Estimates, from a fitted model

Columns: ML-estimated transverse sound velocity [km/s]; ML-estimated volume per atom [Å³]; ML-estimated Debye temperature [K]; ML-estimated modulus of compression [GPa]; ML-estimated linear thermal expansion coefficient [×10⁻⁶ K⁻¹]
Ca3.6Ce0.4Bi3, 1.9, 32.2, 190, 40.7, 17.3
BaAgGe, 1.8, 28.0, 200, 47.3, 16.0
P63/mmc HfMoFe, 2.5, 15.88, 310, 181, 7.7
Fe0.15Ru0.85, 3.8, 13.41, 510, 290, 7.9
F2AlSi, 3.3, 15.21, 400, 45.8, 15.0
Sr3SbBr9, 1.5, 32.8, 150, 21.9, 28.8
Ho0.9Tm0.1, 1.8, 31.0, 180, 41.8, 10.8
VCoAs, 3.3, 12.86, 430, 168, 11.5